Properties predicted by machine learning for known or invented materials.

Compound & Symmetry & Method & Imaginary dielectric function ε$_{2}$ (interband only) at 0.5 eV \\
\hline
lutetium platinum arsenide (LuPtAs$_{2}$) & P4/nmm & ML-DFT (r2SCAN) & 89 \\
BaSrCu3Rh & Pm & ML-r2SCAN+rVV10 & 42.2 \\